Crystal  Symmetry  Theory  Bulk over shear modulus
RaSrCd4O6  Pbcn  ML-r²SCAN  2.64
Sn2BiSb  R-3m  ML-r2SCAN+rVV10  2.06
Zr2MnAl2  P4/mbm  ML-r²SCAN  1.49
NaPrSn  P6₃mc, No. 186  ML-r²SCAN  1.43